Formula & Space group & Method & Mean lattice thermal conductivity with one isotope of each element at 300 K by the Boltzmann equation in r2SCAN [W/(m K)] \\
\hline
calcium nickel oxide CaNiO2 & Pnma & ML-DFT (r2SCAN) & 9.1 \\